Surrogate-model predictions for possibly hypothetical materials:

Calculations on a-ZrO₂ with a largely disordered HfOs metal gate, with 2 interfacial O atoms per nm² with ML-DFT (r2SCAN) (remark: a learned potential made the glass) yield an unrelaxed W_sep of 4.7 J m⁻².
Calculations on a-Al₂O₃ with an Ir₃Mn metal gate with ML-DFT (r2SCAN) (remark: a learned potential made the glass) yield an unrelaxed W_sep of 1.6 J m⁻².
With ML-DFT (r2SCAN), we obtain for a-Al₂O₃ with a crystalline TcSnN₂ metal gate (remark: a learned potential made the glass) an unrelaxed W_sep of 1.0 J m⁻².
With ML-DFT (r2SCAN), we obtain for a-ZrO₂ with an Y₃Ni metal gate (remark: a learned potential made the glass) an unrelaxed W_sep of 4.4 J m⁻².